Estimates, from a fitted model

Columns: ML-estimated dielectric constant; ML-estimated formation enthalpy [eV atom⁻¹]; ML-estimated Debye θ [K]; ML-estimated high-frequency dielectric constant; ML-estimated fusion temperature [K]
Pb₀.₉Mg₀.₁TiO₃: 95 -2.58 323 5.6 1378
CoSiPtO4: 7.8 -1.85 435 4.31 1537
GaH₃O₃: 8.3 -1.48 524 2.77 780
ZrHf₃O₈: 21.4 -3.87 492 4.53 2788
Al0.9Sn0.1Se: 12.4 -0.85 252 6.9 1213
CdCoLiO₃: 14.5 -1.53 415 5.2 1396
Ca₀.₈Sr₀.₂F₂: 7.3 -4.24 468 2.07 1532
K₂Nb₂SiMo₂O₁₄: 17.9 -2.49 362 3.80 1328
Ca₅Ge₂F₁₈: 7.5 -3.63 396 2.02 1083
AgSb0.5Nb0.5O3: 44.7 -1.64 375 4.90 1422
V₃Ta₂NdBa₃O₁₇: 16.6 -3.05 329 3.90 1694
YbNdO₃: 23.2 -3.75 391 4.06 2591
LiSm2HO3: 23.4 -2.87 407 4.58 1755
Ti₂SiBi₂O₉: 57 -2.54 403 5.1 1378
CrLa₃Ca₄B₃O₁₆: 15.0 -3.19 441 3.56 1804
MnSr₂Ge₂S₇: 9.8 -1.27 267 4.86 1242
PbI4: 8.0 -0.32 96.7 6.8 518
Cu4B6O13: 6.4 -2.10 721 3.34 1488
Ba₂SnSi₂O₈ [P4bm, tetragonal]: 10.3 -3.04 396 2.91 1889
PbPtSO6: 15.0 -1.20 273 4.32 1150
W₃Mn₂O₈: 13.3 -2.04 384 5.5 1706
Ti₄H₂₆Br₁₂O₁₅ [P-1, triclinic]: 6.8 -1.26 214 3.11 407
Bi₀.₄₂Y₀.₅₈VO₄: 22.6 -2.64 379 4.76 1586
K4Zr8In2O21: 23.8 -3.21 481 3.85 2005
ZnKGeO₄: 6.9 -1.98 330 2.67 1266
NaH2NO3: 5.1 -0.90 321 2.29 490
BiKSe₂O₈: 18.9 -1.12 272 3.69 923
Sr₂O₃: 12.1 -2.53 387 3.28 1742
Yb4Si2S3Se7: 13.5 -1.51 219 6.9 1448
Fe₂S₃O₈: 7.1 -1.42 364 3.07 841
FeTiTaS₆: 39.1 -1.09 287 16.0 1314
Li3AsI6: 13.2 -0.83 142 5.3 563